ML-r2SCAN predicts that YRuZnGa2 (I-4m2) has a transverse sound speed of 2.34 km/s. ML-r2SCAN gives ScNiIr2B (P4/mmm) a transverse sound speed of 2.85 km/s. ML-r2SCAN predicts that Ca2MgGa3 (R-3m) has a transverse sound speed of 3.03 km/s. ML-r2SCAN predicts that CaAuGaO4 (R3m) has a transverse sound speed of 2.31 km/s. ML-r2SCAN gives HoIr4Al8 (I4/mmm) a transverse sound speed of 3.16 km/s. ML-r2SCAN gives Sr3Rh2HfO9 (P-3m1) a transverse sound speed of 3.53 km/s. ML-r2SCAN gives SrScAl4 (F-43m) a transverse sound speed of 3.96 km/s. ML-r2SCAN predicts that La4Al2Ag4Sn (P-3m1) has a transverse sound speed of 1.85 km/s. ML-r2SCAN predicts that NbO2F (P-31m) has a transverse sound speed of 3.46 km/s. ML-r2SCAN+U gives Ti10Cd2Co3O25 (P-1) a transverse sound speed of 3.66 km/s. ML-r2SCAN predicts that Pd2Sn (P-62m) has a transverse sound speed of 1.72 km/s. ML-r2SCAN predicts that Ba6ZrCd51NiB5 (P2/m) has a transverse sound speed of 1.74 km/s.